Ag₂Cr₂OS₂F₂ (I4/mmm) by ML-DFT-r2SCAN (remark: without LO-TO splitting) → ω_max(Γ) 552 1/cm
VHg2Pb3O2F11 (I-4m2) by ML-PBEsol+U (remark: without LO-TO splitting) → ω_max(Γ) 795 1/cm
Nd12Si7CO32F4 (C2/m) by ML-DFT-r2SCAN (remark: without LO-TO splitting) → ω_max(Γ) 1287 1/cm
LuCuMn₂O₄ (P-3m1) by ML-r2SCAN+U (remark: without LO-TO splitting) → ω_max(Γ) 670 1/cm
Al3O4(OH) (C2) by ML-DFT-r2SCAN (remark: without LO-TO splitting) → ω_max(Γ) 2531 1/cm
Li₃CoH₆ (R-3) by ML-DFT-r2SCAN (remark: without LO-TO splitting) → ω_max(Γ) 1905 1/cm
Nb3Si2AgO12 (P-4) by ML-DFT-r2SCAN (remark: without LO-TO splitting) → ω_max(Γ) 1023 1/cm
HfSn₂O₆ (P4₂/mnm) by ML-DFT-r2SCAN (remark: without LO-TO splitting) → ω_max(Γ) 779 1/cm
CuTiOS (C2/m) by ML-DFT-r2SCAN (remark: without LO-TO splitting) → ω_max(Γ) 568 1/cm
Ba₃Sn₂SbMoO₁₁ (R3m) by ML-DFT-r2SCAN (remark: without LO-TO splitting) → ω_max(Γ) 758 1/cm
FeNiAl₂ (P4/mmm) by ML-DFT-r2SCAN (remark: without LO-TO splitting) → ω_max(Γ) 376 1/cm
Sc₂Sn₂O₅ (P2/c) by ML-r2SCAN+rVV10 (remark: without LO-TO splitting) → ω_max(Γ) 679 1/cm